## orthorhombic NbCrGe (Pnma, no. 62), neutral Nb vacancy (VNb), Nb-rich
ML-DFT (r2SCAN) results
ΔEf: 2.3 eV

## monoclinic KAsS2 (P21/c, no. 14), neutral S vacancy (VS), S-rich
ML-DFT (r2SCAN) results
ΔEf: 1.1 eV

## hexagonal CaBe4SnO7 (P63mc, no. 186), neutral O vacancy (VO), O-rich
ML-r2SCAN+rVV10 results
ΔEf: 5.8 eV

## Mg3Ti2O7 (Fmm2), neutral O vacancy, O-rich
ML-DFT (r2SCAN) results
ΔEf: 5.9 eV

## cubic RbTeO3 (Pn-3, no. 201), neutral O vacancy (VO), O-rich
ML-DFT (r2SCAN) results
ΔEf: 1.7 eV

## monoclinic Cu2ZnGeTeS3 (Cm, no. 8), neutral Te vacancy (VTe), Te-rich
ML-DFT (r2SCAN) results
ΔEf: 1.6 eV

## orthorhombic AlAg3As2O6 (Ibam, no. 72), neutral O vacancy (VO), O-rich
ML-DFT (r2SCAN) results
ΔEf: 3.3 eV

## ScBr (Fm-3m), neutral Br vacancy, Br-rich
ML-DFT (r2SCAN) results
ΔEf: 2.9 eV